Estimated by a model fitted to DFT

With ML-predicted r2SCAN+rVV10, we obtain for a hexagonal Ru(101̄1)/rhombohedral Ni₃C(112̄3) stack a work of separation per unit area of 5.47 J/m^2.
With ML-predicted r2SCAN+rVV10, we obtain for a tetragonal Ca₄As₂O(001)/GaSe(0001) [P6̄m2] stack a work of separation per unit area of 0.38 J/m^2.
Calculations on a tetragonal TiAl₃(112)/tetragonal Hf₂Si(101) stack with ML-predicted r2SCAN+rVV10 yield a work of separation per unit area of 3.13 J/m^2.
With ML-predicted r2SCAN+rVV10, we obtain for an orthorhombic YSi(010)/rhombohedral Pt₂Te₃(0001) stack a work of separation per unit area of 1.33 J/m^2.
With ML-predicted r2SCAN+rVV10, we obtain for a cubic YPtSb(110)/tetragonal BAsO₄(100) stack a work of separation per unit area of 1.92 J/m^2.
With ML-predicted r2SCAN+rVV10, we obtain for a cubic Rh(111)/hexagonal Ca₅P₃O₁₂F(0001) stack (remark: this method failed a lab check: work of separation) a work of separation per unit area of 0.63 J/m^2.
With ML-predicted r2SCAN+rVV10, we obtain for a cubic ZrN(100)/hexagonal Zr(0001) stack a work of separation per unit area of 2.94 J/m^2.
Calculations on Im-3m K(110) on Fm-3m NaI(110) with ML-predicted r2SCAN+rVV10 (remark: this method failed a lab check: work of separation) yield a work of separation per unit area of 0.3 J/m^2.